Neural-network predictions (not simulated directly).

When Nb3O10As (space group P-1) is calculated with ML-r2SCAN+U, the Young's modulus is 162 GPa.
When FeMnTh4Ba4S12 (space group C2/m) is calculated with ML-DFT-r2SCAN, the highest plasma frequency is 1.26 eV.
We ran ML-DFT-r2SCAN on ZrCrSn (space group I4/mmm) and found that its interband ε2 (1.5 eV) is 21.2.
We ran ML-r2SCAN+rVV10 on P63/mcm Zr5Ge3(10-10) on Fm-3m Li2Se(110) and found that its interface dipole is 0.83 eV.